Compound	Functional	Remark	Static relative permittivity εr
a-(Bi0.59La0.41)2O3	ML-r2SCAN	a learned potential made the glass	22.6
a-Ge-Si-Se (32 at.% Si and 24 at.% Se, balance Ge)	ML-r2SCAN	a learned potential made the glass	16.4
a-Si20.2Al13.5La6O41.6N18.7	ML-r2SCAN	a learned potential made the glass	10.2
a-As-Se-Sn (36 at.% Se and 10 at.% Sn, balance As)	ML-r2SCAN	a learned potential made the glass	17.0
amorphous calcium silicon aluminum oxide (Ca0.41Si0.4Al0.19O1.495)	ML-r2SCAN	a learned potential made the glass	8.5
amorphous zinc indium gallium tin oxide (Zn0.46In0.29Ga0.16Sn0.09O1.315)	ML-r2SCAN	a learned potential made the glass	14.2
amorphous tantalum titanium bismuth sodium oxide (Ta0.59Ti0.18Bi0.16Na0.07O2.11)	ML-r2SCAN	a learned potential made the glass	21.9
a-Si25.3Ca10.1B8.3O22.5N33.8	ML-r2SCAN	a learned potential made the glass	8.7